Estimates, from a fitted model

Columns: ML-estimated band-gap energy [eV]; ML-estimated bulk modulus [GPa]
Cd11Ge3Li6S14Te6 = 2.27 44
In1.98Y0.02O3 = 3.38 180
Mo0.2As0.8I4NF6 = 2.07 11
Cd3In2Te6 = 1.33 28
GaS2 = 2.73 30
As2Pb = 0.48 44
B26W10O62.1Se6.9 [P-1] = 2.86 40
GdO8SmV2 = 3.57 120
SrBiPbO3F [P4/nmm] = 2.85 42
Eu0.2Ca1.8NCl = 2.25 63
Al0.7KO6Te1.3 = 3.28 90
In8S3.39Te11.61 = 1.17 25
Ba2As1.9Sb0.1S5 = 2.11 28
Ba2H7O9PZn = 5.30 40
BiTeI0.03Cl0.97 = 0.68 27
Ba3Nd7O21P3 = 5.50 110
Ag3K2S7Y3 = 2.64 51
ScTlSe0.04S1.96 = 1.48 54
Br2F4K2Zr = 4.63 23
Br7NbSr = 2.22 15
BaSm1.98Gd0.02PtO5 = 2.85 140
Li4MgO6W = 4.04 110
CaRuV2O8 = 1.34 80
BiCrPb2Se5 = 0.38 49